Rough figures, taken from calculations and perturbed at random.

The short answer is that the approximate HSE06 hybrid DFT energy at the substitutional site in the third Si atomic layer relative to the main interface site for substitutional Sb on Ge or Si sites at the Si₀.₅Ge₀.₅/Si(111) interface (1.95×10¹⁴ per cm²) (remark: the alloy is an ordered stand-in) is about 0.04 eV.
[approximate r2SCAN meta-GGA] The energy difference ΔE (substitutional site in the 2nd Ge atomic plane minus main interfacial site) for Si_Ge at the GaAs/Ge(001) heterointerface (1.55×10¹⁴ per cm²) is 0.1 eV.
The table lists the approximate HSE06 hybrid DFT energy difference, bulk interstitial in Al₀.₂₅Ga₀.₇₅As minus principal interface site for Cl as an interstitial at the interface of Al0.25Ga0.75As on GaAs(001) (1.56×10¹⁴ per cm²) as about 0.08 eV.
In approximate r2SCAN meta-GGA, the E_rel (In site, InP interior, main interface site = 0) associated with Sn_Ga or Sn_In at the In₀.₅Ga₀.₅As/InP(001) interface (1.43×10¹⁴ per cm²) is about 0.24 eV.
In approximate r2SCAN meta-GGA, the relative energy when substituting for Ga in the 8th In₀.₅Ga₀.₅As atomic layer (main interface site = 0) associated with substitutional Mn on the Al, Ga or In site at the In₀.₅Al₀.₅As/In₀.₅Ga₀.₅As(001) heterointerface (1.44×10¹⁴ per cm²) is 0.01 eV.
